Surrogate-model predictions

surrogate r2SCAN run on Si (space group Fd-3m), N_i [0], diamond-cubic finished: energy barrier for diffusion (excluding formation) = 1.04 eV
ML-estimated HSE06 run on zinc-blende GaAs (space group F-43m), complex of K substituting for Ga and a N_As substitution (remark: shallow levels aren't counted) finished: thermodynamic -1/-2 level above the valence band = 0.61 eV